- Ca3PdSb5 (#189): ML-r2SCAN interband ε2 (5 eV) 6.90